Machine-learning estimates, not calculations

{"formula": "InGaZnO4", "sg": "#10", "case": "(B(In) + Hf(In)) complex, ordered alloy", "xc": "surrogate DFT-HSE06", "complex binding energy (isolated defects minus complex) for EF at the CBM [eV]": 0.24}
{"formula": "cubic diamond (C)", "case": "(Ge(C) + V(C)) complex", "xc": "ML-estimated DFT-HSE06", "complex binding energy (isolated defects minus complex) for neutral defects [eV]": 6.32}